# Predictions of a model fitted to DFT for real and hypothetical materials (not simulated directly)

With ML-DFT (r2SCAN), we obtain for orthorhombic CoRhGe₂ [Pmc2₁] an ε2 at 0.5 eV excluding the intraband (Drude) term of 22.7.
With ML-DFT (r2SCAN), we obtain for Cu2Si [I4/mcm] an ε2 at 0.5 eV excluding the intraband (Drude) term of 50.
Calculations on orthorhombic Ti₆Au₅P [Immm] with ML-DFT (r2SCAN) yield an ε2 at 0.5 eV excluding the intraband (Drude) term of 75.
Calculations on orthorhombic MnWCu [Pnma] with ML-DFT (r2SCAN) yield an ε2 at 0.5 eV excluding the intraband (Drude) term of 58.